Surrogate-model predictions

ML-predicted r2SCAN+rVV10 predicts that P4/mbm V3B2(100) on P-421c Pd4Se(110) has a W_sep of 5.04 J/m2.
ML-predicted r2SCAN+rVV10 gives a film of boron nitride (0001) (P6_3/mmc) on bismuth triiodide (0001) (R-3) a W_sep of 0.22 J/m2.
ML-predicted r2SCAN+rVV10 gives a film of NbPd3(112) (I4/mmm) on trinickel silicide (111) (Pm-3m) a W_sep of 3.98 J/m2.
ML-predicted r2SCAN+rVV10 predicts that a film of HgIn(01-12) (R-3m) on Te2SO7(110) (Pmn2_1) (remark: this method failed a lab check: work of separation) has a W_sep of 0.54 J/m2.
ML-predicted r2SCAN+rVV10 predicts that a film of lithium(110) (Im-3m) on BaNbO3(111) (Pm-3m) has a W_sep of 1.39 J/m2.
ML-predicted r2SCAN+rVV10 predicts that a film of praseodymium hexaboride (111) (Pm-3m) on rubidium bromide (100) (Fm-3m) (remark: this method failed a lab check: work of separation) has a W_sep of 0.36 J/m2.
ML-predicted r2SCAN+rVV10 predicts that a film of potassium zinc fluoride (110) (Pm-3m) on InGaO3(11-20) (P6_3/mmc) has a W_sep of 1.18 J/m2.
ML-predicted r2SCAN+rVV10 predicts that the sodium(110)/β-gallia-structured gallium oxide (100) interface (remark: this method failed a lab check: a work of adhesion's change between two substrates) has a W_sep of 0.8 J/m2.
ML-predicted r2SCAN+rVV10 predicts that a film of Hf5Te4(100) (I4/m) on nickel antimonide (10-10) (P6_3/mmc) has a W_sep of 1.26 J/m2.
ML-predicted r2SCAN+rVV10 predicts that the Cu3Au(111)/lithium tantalate (11−20) interface (remark: this method failed a lab check: a work of adhesion's change between two substrates) has a W_sep of 0.93 J/m2.
ML-predicted r2SCAN+rVV10 gives P4/mbm Nb3Si2(100) on Fm-3m Ag(111) a W_sep of 2.48 J/m2.
ML-predicted r2SCAN+rVV10 gives the nickel(111)/B-terminated vanadium diboride (0001) interface (remark: this method has passed no lab check, and failed one on pairs that react) a W_sep of 4.89 J/m2.
ML-predicted r2SCAN+rVV10 predicts that the cadmium(0001)/YB-terminated yttrium diboride (11−21) interface (remark: this method has passed no lab check, and failed one on pairs that react) has a W_sep of 1.48 J/m2.
ML-predicted r2SCAN+rVV10 predicts that the scandium(0001)/C-terminated Ti3AlC(001) interface (remark: this method has passed no lab check, and failed one on pairs that react) has a W_sep of 3.26 J/m2.
ML-predicted r2SCAN+rVV10 predicts that a film of platinum manganese (001) (P4/mmm) on thorium monotelluride (111) (Pm-3m) has a W_sep of 2.8 J/m2.
ML-predicted r2SCAN+rVV10 gives P4/nmm LaSF(001) on F-43m ZnTe(100) a W_sep of 0.33 J/m2.